Task: estimate the ML-r²SCAN+rVV10 result for K₂LiAsBr₆ (space group R3̄).
Answer: hole effective mass mh* 1.95 m0

Q: What does ML-r²SCAN+U give for Ni2SeSO6 (space group R3)?
A: The hole effective mass mh* is 5.5 m0.

Task: estimate the ML-r²SCAN+U result for WGeO₃ (space group P2₁/c).
Answer: hole effective mass mh* 1.95 m0

Q: What does ML-r2SCAN give for La(SeO₃)F (space group Pnma)?
A: The hole effective mass mh* is 3.8 m0.

Task: estimate the ML-r2SCAN result for Cs₂Sr₂LiMg₂P₃O₅ (space group P2₁).
Answer: hole effective mass mh* 1.28 m0

Task: estimate the ML-r²SCAN+rVV10 result for LiBaPuTe₃ (space group P6₃/mmc).
Answer: hole effective mass mh* 0.99 m0

Q: What does ML-r²SCAN+rVV10 give for Rb4AuOI (space group I4mm)?
A: The hole effective mass mh* is 1.88 m0.

Task: estimate the ML-r²SCAN+rVV10 result for Li₃Sr₂PaS₆ (space group C2/m).
Answer: hole effective mass mh* 1.77 m0

Task: estimate the ML-r2SCAN result for LuScMo₃O₁₂ (space group P1̄).
Answer: hole effective mass mh* 15.0 m0

Q: What does ML-r²SCAN+rVV10 give for KTa₂Cl₁₁ (space group P6₂22)?
A: The hole effective mass mh* is 8.0 m0.

Q: What does ML-r²SCAN+rVV10 give for LaAg₅Te₄ (space group Immm)?
A: The hole effective mass mh* is 0.33 m0.

Q: What does ML-r²SCAN+rVV10 give for LaBe₂AgSnTe₄Se (space group R3m)?
A: The hole effective mass mh* is 0.43 m0.

Q: What does ML-r2SCAN give for KNaReH₉ (space group Pnma)?
A: The hole effective mass mh* is 7.4 m0.

Task: estimate the ML-r2SCAN result for FrCuInF₆ (space group Imma).
Answer: hole effective mass mh* 8.5 m0

Q: What does ML-r²SCAN+rVV10 give for Ca(OH)Cl·4H₂O (space group P1̄)?
A: The hole effective mass mh* is 9.6 m0.

Task: estimate the ML-r2SCAN result for KLiScF₅ (space group C2/c).
Answer: hole effective mass mh* 14.9 m0

Task: estimate the ML-r²SCAN+U result for Ti₂Fe₃P₆TeO₂₄ (space group P1).
Answer: hole effective mass mh* 27.6 m0

Q: What does ML-r2SCAN give for SrTiSiO₅ (space group P2₁/c)?
A: The hole effective mass mh* is 3.7 m0.

Q: What does ML-r²SCAN+rVV10 give for C₁₅H₁₆AlN₃O (space group P1̄)?
A: The hole effective mass mh* is 7.4 m0.

Q: What does ML-r2SCAN give for Ga₃AsO₇ (space group R3m)?
A: The hole effective mass mh* is 4.1 m0.

Task: estimate the ML-r²SCAN+rVV10 result for Ca₁₂Te₃As₈P₆ (space group P3₁21).
Answer: hole effective mass mh* 0.69 m0

Task: estimate the ML-r2SCAN result for FrB₃O₃F₂(OH)₂ (space group P1).
Answer: hole effective mass mh* 8.7 m0

Q: What does ML-r²SCAN+rVV10 give for Cs2Be3Br5Cl3 (space group Pnnm)?
A: The hole effective mass mh* is 5.8 m0.

Task: estimate the ML-r²SCAN+U result for KNi₂CoO₆ (space group P1).
Answer: hole effective mass mh* 6.8 m0

Q: What does ML-r²SCAN+rVV10 give for AcHAt₂ (space group R3m)?
A: The hole effective mass mh* is 1.44 m0.

Q: What does ML-r²SCAN+rVV10 give for BaIn₂GeS₆ (space group C2/c)?
A: The hole effective mass mh* is 1.48 m0.

Q: What does ML-r²SCAN+U give for CuMg4O5 (space group I4/m)?
A: The hole effective mass mh* is 3.4 m0.

Q: What does ML-r2SCAN give for Al₂Si₂Ag₂S₇O (space group C2/c)?
A: The hole effective mass mh* is 3.07 m0.

Q: What does ML-r2SCAN give for Rb₂AsOF₅ (space group I4mm)?
A: The hole effective mass mh* is 6.3 m0.

Q: What does ML-r²SCAN+rVV10 give for C₇H₇ClO₄ (space group P1̄)?
A: The hole effective mass mh* is 7.4 m0.

Q: What does ML-r2SCAN give for Ni₂NbPuO₈ (space group Cmmm)?
A: The hole effective mass mh* is 2.73 m0.

Task: estimate the ML-r2SCAN result for AlBi₃Br₃NO₄F₁₆ (space group P1̄).
Answer: hole effective mass mh* 15.9 m0